{"compound": "K6CdCl8", "space_group": "#225", "method": "ML-r2SCAN+rVV10", "effective mass of a hole (m*_h) [m_0]": 10.4}
{"compound": "MnSnF6", "space_group": "#12", "method": "ML-r2SCAN+U+rVV10", "effective mass of a hole (m*_h) [m_0]": 5.2}
{"compound": "Hf4Ag4B8S3O21", "space_group": "#156", "method": "an ML model of a calculation of effective masses (r2SCAN on HSE06's structure, without spin-orbit coupling)", "average effective mass of holes [m_0]": 3.01}
{"compound": "NaErCl4", "space_group": "#13", "method": "ML-r2SCAN+rVV10", "effective mass of a hole (m*_h) [m_0]": 3.15}